crystal; theory; remark; total dielectric constant (electronic + ionic)
amorphous Si68Ti14B10Zr8 oxide; ML-r²SCAN; a learned potential made the glass; 5.4
amorphous Hf74Al18Zr8 oxynitride with 47% N; ML-r²SCAN; a learned potential made the glass; 23
Sb21Ge12Se44S23 glass; ML-r²SCAN; a learned potential made the glass; 14
78.9SnO2–11.1In2O3–10ZnO glass (mol%); ML-r²SCAN; a learned potential made the glass; 15
H47P22N23O8 glass (2.432 g/cm3); ML-r²SCAN; a learned potential made the glass; 7.1
Si53N47 glass (2.661 g/cm3); ML-r²SCAN; a learned potential made the glass; 10
Hf0.5Si0.5O1.769N0.154 glass; ML-r²SCAN; a learned potential made the glass; 10
66B2O3–34P2O5 glass (mol%); ML-r²SCAN; a learned potential made the glass; 4.2
Al0.88Si0.12O0.669N0.594 glass; ML-r²SCAN; a learned potential made the glass; 9
Al0.66Y0.15Si0.11Hf0.08O1.18N0.277 glass; ML-r²SCAN; a learned potential made the glass; 11
Hf0.64Sc0.31Al0.05O0.728N0.728 glass; ML-r²SCAN; a learned potential made the glass; 24
29.1Ga2O3–50.7SnO2–20.1In2O3 glass (mol%); ML-r²SCAN; a learned potential made the glass; 14
amorphous Si50Ca32B18 oxynitride with 65% N; ML-r²SCAN; a learned potential made the glass; 10
amorphous Si78Al15B7 oxide; ML-r²SCAN; a learned potential made the glass; 4.1
As21Ge13Te66 glass; ML-r²SCAN; a learned potential made the glass; 25
49.2ZrO2–32.8BaO–15.4SrO–2.6B2O3 glass (mol%); ML-r²SCAN; a learned potential made the glass; 17
35.7Al2O3–29.6Ga2O3–26.1ZnO–8.7Bi2O3 glass (mol%); ML-r²SCAN; a learned potential made the glass; 11
49.6TiO2–24.1Ta2O5–23.3La2O3–3Nb2O5 glass (mol%); ML-r²SCAN; a learned potential made the glass; 23
Hf0.64Ca0.36O0.656N0.656 glass; ML-r²SCAN; a learned potential made the glass; 19
amorphous Cu64W36 oxynitride with 39% N; ML-r²SCAN; a learned potential made the glass; 15
amorphous N80Ti20 oxide; ML-r²SCAN; a learned potential made the glass; 10
Si0.63Al0.37O0.674N0.76 glass; ML-r²SCAN; a learned potential made the glass; 8
amorphous Si66Zr23La6Ti5 oxide; ML-r²SCAN; a learned potential made the glass; 8
amorphous Ga58Bi42 oxide; ML-r²SCAN; a learned potential made the glass; 18